# Properties predicted by machine learning for known or invented materials (not first-principles results)

tetragonal Ag3Ge5As6 in I-4, tetragonal, interstitial Ag (Ag_{i}) diffusion, ion charge: 3, path: the easiest | ML-HSE06 on a learned potential's paths | E_mig 0.25 eV
Ni2SiO4 in Pnma, Ni migration by the vacancy mechanism, charge: 2, path: the easiest | ML-r2SCAN+U on a learned potential's paths | E_mig 1.01 eV
BaSrHf8O18 in Pm, Ba migration by the interstitial mechanism, charge: 2, path: the easiest | ML-HSE06 on a learned potential's paths | E_mig 1.99 eV
cubic Be6PdS8 in Fm-3m, cubic, interstitial Be (Be_{i}) diffusion, ion charge: 2, path: the easiest | ML-r2SCAN on a learned potential's paths | E_mig 0.88 eV
chalcopyrite AgAlTe2, V_{Ag} migration, ion charge: 1, path: the easiest | ML-HSE06 on a learned potential's paths | E_mig 0.51 eV
orthorhombic K2NaLi3As2 in Cmce, orthorhombic, interstitial Li (Li_{i}) diffusion, ion charge: 2, path: the easiest | ML-HSE06 on a learned potential's paths | E_mig 0.32 eV
scheelite-type SrCrO4, V_{Sr} migration, ion charge: 2, path: the easiest | ML-r2SCAN on a learned potential's paths | E_mig 2.00 eV
Ca3Ti2O7 in Pnma, O migration by the interstitial mechanism, charge: 2, path: the easiest | ML-r2SCAN on a learned potential's paths | E_mig 0.76 eV
tetragonal Cu2CdSiTe4 in I-42m, tetragonal, V_{Cu} migration, ion charge: 1, path: the easiest | ML-r2SCAN+rVV10 on a learned potential's paths | E_mig 0.85 eV
hexagonal W2Ir3B5 in P-6m2, hexagonal, V_{W} migration, path: the easiest | ML-r2SCAN on a learned potential's paths | E_mig 3.93 eV
triclinic HgTeS3 in P-1, triclinic, interstitial Hg (Hg_{i}) diffusion, ion charge: 1, path: the easiest | ML-HSE06 on a learned potential's paths | E_mig 0.53 eV
orthorhombic NiAuIn2 in Imm2, orthorhombic, V_{Au} migration, path: the easiest | ML-r2SCAN on a learned potential's paths | E_mig 1.06 eV
orthorhombic Hg2BeTe3 in Imm2, orthorhombic, V_{Be} migration, ion charge: 2, path: the easiest | ML-r2SCAN on a learned potential's paths | E_mig 1.37 eV
monoclinic Li2TlGa3Te6 in C2, monoclinic, V_{Te} migration, ion charge: -2, path: the easiest | ML-r2SCAN+rVV10 on a learned potential's paths | E_mig 0.93 eV
MgWO3(TeO3) in R3, O migration by the vacancy mechanism, charge: -2, path: the easiest | ML-r2SCAN on a learned potential's paths | E_mig 0.86 eV
cubic Ba2Ti3O8 in P4_332, cubic, interstitial Ba (Ba_{i}) diffusion, ion charge: 2, path: the easiest | ML-r2SCAN on a learned potential's paths | E_mig 1.05 eV